ML estimates for real and hypothetical materials.

We ran ML-r2SCAN+rVV10 on rhombohedral Bi$_2$Se$_3$(0001) grown on trigonal ZrS$_2$(0001) (remark: this method failed a lab check) and found that its work of separation is 0.2 J/m².
We ran ML-r2SCAN+rVV10 on cubic C(110) grown on trigonal Mg$_3$Nb$_6$O$_{11}$(0001) (remark: this method failed a lab check) and found that its work of separation is 1.8 J/m².
When rutile IrO$_2$(101) grown on hexagonal C(0001) is calculated with ML-r2SCAN+rVV10 (remark: this method failed a lab check), the work of separation is 0.5 J/m².
When trigonal ZrTe$_2$(0001) grown on antifluorite Na$_2$Te(111) is calculated with ML-r2SCAN+rVV10 (remark: this method failed a lab check), the work of separation is 0.3 J/m².
When cubic Gd$_3$Ga$_5$O$_{12}$(110) grown on rhombohedral CuFeO$_2$(01-12) is calculated with ML-r2SCAN+rVV10 (remark: this method failed a lab check), the work of separation is 1.6 J/m².
We ran ML-r2SCAN+rVV10 on hexagonal WSe$_2$(0001) grown on L-Mg$_2$NF(001) (remark: this method failed a lab check) and found that its work of separation is 0.4 J/m².
When cubic CdF$_2$(110) grown on cubic BaS(100) is calculated with ML-r2SCAN+rVV10 (remark: this method failed a lab check), the work of separation is 0.9 J/m².
We ran ML-r2SCAN+rVV10 on rhombohedral B$_6$As(10-11) grown on cubic SrTiO$_3$(100) (remark: this method failed a lab check) and found that its work of separation is 1.6 J/m².
We ran ML-r2SCAN+rVV10 on R-3m Sb(0001) on C2/m AlNbO4(001) (remark: this method failed a lab check) and found that its work of separation is 0.3 J/m².
When tetragonal Hf$_2$Ge(101) grown on rhombohedral LiTaO$_3$(11-20) is calculated with ML-r2SCAN+rVV10 (remark: this method failed a lab check), the work of separation is 2.2 J/m².
When Pnma GdScO3(110) on P42/mnm MgF2(100) is calculated with ML-r2SCAN+rVV10 (remark: this method failed a lab check), the work of separation is 1.5 J/m².
When cubic Mo$_3$Si(111) grown on monoclinic HfS$_3$(001), lattice match 2 is calculated with ML-r2SCAN+rVV10 (remark: this method failed a lab check), the work of separation is 2.7 J/m².
When h-YInO$_3$(11-20) grown on tetragonal Ca$_4$Sb$_2$O(001) is calculated with ML-r2SCAN+rVV10 (remark: this method failed a lab check), the work of separation is 1.2 J/m².
When Ia-3 In2O3(100) on Pnnm FeP2(101) is calculated with ML-r2SCAN+rVV10 (remark: this method failed a lab check), the work of separation is 1.9 J/m².
When cubic MgSe(100) grown on tetragonal CaHCl(001) is calculated with ML-r2SCAN+rVV10 (remark: this method failed a lab check), the work of separation is 0.4 J/m².
When cubic BaNbO$_3$(100) grown on hexagonal WS$_2$(0001) is calculated with ML-r2SCAN+rVV10 (remark: this method failed a lab check), the work of separation is 0.9 J/m².
We ran ML-r2SCAN+rVV10 on cubic SrTl(111) grown on monoclinic Co$_2$Al$_9$(001) (remark: this method failed a lab check) and found that its work of separation is 1.9 J/m².
When rhombohedral Sb(0001) grown on tetragonal Hf$_3$Ge$_2$(100) is calculated with ML-r2SCAN+rVV10 (remark: this method failed a lab check), the work of separation is 2.1 J/m².
We ran ML-r2SCAN+rVV10 on trigonal La$_2$O$_2$Se(01-11) grown on cubic MgAu(110) (remark: this method failed a lab check) and found that its work of separation is 0.9 J/m².
When tetragonal V$_3$B$_2$(201) grown on α-CdP$_2$(100) is calculated with ML-r2SCAN+rVV10 (remark: this method failed a lab check), the work of separation is 2.2 J/m².
We ran ML-r2SCAN+rVV10 on trigonal ZrTe$_2$(0001) grown on trigonal La$_2$O$_2$S(0001) (remark: this method failed a lab check) and found that its work of separation is 0.4 J/m².
We ran ML-r2SCAN+rVV10 on zircon-type ZrSiO$_4$(110) grown on GaSe(0001) [P6$_3$/mmc] (remark: this method failed a lab check) and found that its work of separation is 0.2 J/m².
We ran ML-r2SCAN+rVV10 on tetragonal Rb$_2$CaH$_4$(001) grown on SiO$_2$(100) [I-42d] (remark: this method failed a lab check) and found that its work of separation is 1.5 J/m².
We ran ML-r2SCAN+rVV10 on orthorhombic CaZrO$_3$(001) grown on orthorhombic YFeO$_3$(100) (remark: this method failed a lab check) and found that its work of separation is 2.9 J/m².
When cubic YNiBi(100) grown on fcc Pd(110), lattice match 3 is calculated with ML-r2SCAN+rVV10 (remark: this method failed a lab check), the work of separation is 3.4 J/m².
We ran ML-r2SCAN+rVV10 on orthorhombic BaPd(010) grown on cation-ordered rock-salt Li$_3$NbO$_4$(110) (remark: this method failed a lab check) and found that its work of separation is 0.6 J/m².
We ran ML-r2SCAN+rVV10 on tetragonal RbAgO(100) grown on orthorhombic InOF(011) (remark: this method failed a lab check) and found that its work of separation is 0.8 J/m².
When tetragonal NbPd$_3$(112) grown on cubic V$_3$Ge(100), lattice match 3 is calculated with ML-r2SCAN+rVV10 (remark: this method failed a lab check), the work of separation is 4.2 J/m².
When orthorhombic Ag$_3$Sn(100) grown on cubic SrTiO$_3$(100) is calculated with ML-r2SCAN+rVV10 (remark: this method failed a lab check), the work of separation is 0.8 J/m².
We ran ML-r2SCAN+rVV10 on hexagonal Be(10-10) grown on α2-Ti$_3$Al(0001) (remark: this method failed a lab check) and found that its work of separation is 3.9 J/m².
When hexagonal GaN(11-20) grown on orthorhombic MgB$_4$(100) is calculated with ML-r2SCAN+rVV10 (remark: this method failed a lab check), the work of separation is 1.6 J/m².
We ran ML-r2SCAN+rVV10 on rhombohedral Sb$_2$Te$_3$(0001) grown on rhombohedral Al$_2$O$_3$(0001) (remark: this method failed a lab check) and found that its work of separation is 0.4 J/m².